Rough figures, taken from calculations and perturbed at random

Crystal  Symmetry  System  Functional  Result
GaAs  -  substitutional In on the Ga site next to substitutional N on the As site  approximate HSE06  E_bind (In_{Ga}^× + N_{As}^× -> (In_{Ga}-N_{As})^×, energy released on pairing) 0.66 eV
alpha-Al2O3  No. 167  substitutional Zr on the Al site next to substitutional Zr on the Al site  approximate HSE06  E_bind (Zr_{Al}^× + Zr_{Al}^× -> (Zr_{Al}-Zr_{Al})^×, energy released on pairing) 1.57 eV